Estimates, from a fitted model

For each compound: ML-estimated static dielectric constant ε_s; ML-estimated bandgap [electron volts]; ML-estimated heat conductivity [W/(m K)]; ML-estimated melting point [kelvins]; ML-estimated bulk modulus K [GPa]
SrTbAsO | 19.1 1.71 2.59 2089 76
zinc gadolinium niobium oxide (Zn2GdNbO6) | 23.2 3.70 1.90 1752 148
AgNiClO (P4/nmm) | 9.3 2.18 2.30 1107 68
barium cobalt titanium selenide (Ba2CoTi2Se7) | 17.6 0.65 0.56 1339 39.1
barium erbium yttrium oxide (Ba4ErY3O10) | 20.7 4.84 1.27 2174 103
bismuth yttrium vanadium oxide (Bi0.53Y0.47VO4) | 25.0 2.59 2.29 1520 114
iron molybdenum sulfide (Fe2Mo3S8) | 18.1 0.57 5.0 1421 79
calcium gadolinium gallium oxide (Ca4GdGa3O10) | 12.7 5.00 2.45 1922 115
scandium iron oxide (Sc2FeO4) | 14.1 2.82 5.7 2191 167
Ni0.05Mg0.95F2 | 5.1 8.81 11.4 1489 104
europium tantalum tin sulfide (EuTaSnS6) | 20.1 1.21 1.68 1309 45.6
Ba3Mn6SiGe3O13 | 14.1 2.57 2.02 1594 89
Rb2SiGe3O9 | 8.0 5.22 2.11 1347 89
NaTa5O13 (Pbcm) | 46.2 4.16 2.73 1891 185
B2SO4 | 4.49 5.76 6.8 710 36.3
ZnDyH9SeO9 | 7.2 5.02 1.01 671 38.5
iron phosphide (Fe2P11) | 21.3 0.34 13.1 1272 118
RbSeSiN | 7.8 3.55 1.85 949 28.8
TiTePt | 21.9 0.81 3.83 1625 114
aluminum chromium nitride (Al3CrN4) | 13.9 2.85 13.8 2378 215
Fe2SrTe2O8 (P21/c, #14) | 13.4 2.43 1.82 1249 58
TaNdSiO6 | 24.8 4.55 2.53 2052 134
titanium beryllium mercury oxide (TiBe0.7Hg0.3O3) | 67 3.19 2.67 1494 177
neodymium tantalum cadmium oxide (Nd6Ta4Cd4O23) | 23.4 3.89 1.64 2049 146
CsFeSe2 (C2/m) | 10.1 0.97 1.84 1116 19.8
NaZnSb3O9 | 12.9 3.63 4.19 1485 144
copper iron oxide (Cu1.12Fe0.88O2) (C2/m, #12) | 16.2 1.23 6.6 1538 155
SrPNO2 | 10.4 5.84 2.70 1578 79
InZn3TiTaO9 | 28.3 3.42 2.31 1731 161
lead titanium tin oxide (PbTi0.85Sn0.15O3) | 156 3.75 1.70 1333 79
La2GeCoO6 | 20.7 2.21 3.13 1921 162
calcium magnesium silicide (Ca0.3Mg1.7Si) | 21.8 0.77 4.11 1331 54